Hf2GeSi (P21/m), (012) surface; ML-RPBE; adsorption energy of H by RPBE: -0.09 eV
ordered Zr<sub>0.5</sub>Ti<sub>0.5</sub>C (#166), (10-14)-oriented surface; an ML model of the study of adsorption in HSE06+D4 (starting from r2SCAN's structures); adsorption energy of NH3 by HSE06+D4: -0.95 eV
Sr<sub>4</sub>P (#221), (100)-oriented surface; ML-RPBE; adsorption energy of H by RPBE: -0.71 eV
ScAs (#205), (100)-oriented surface; an ML model of the study of adsorption in HSE06 (starting from r2SCAN's structures); adsorption energy of O by HSE06: 0.15 eV